Surrogate-model predictions

- P2₁2₁2₁ BaSiO₃ (001) covered by Pm3̄m ZrRh₃ (111): surrogate r2SCAN+rVV10 (remark: this method failed a lab check: work of separation) work of separation 1.42 J/m²
- Pa-3 ZnSe2(100) on F-43m GaN(100): surrogate r2SCAN+rVV10 work of separation 2.69 J/m²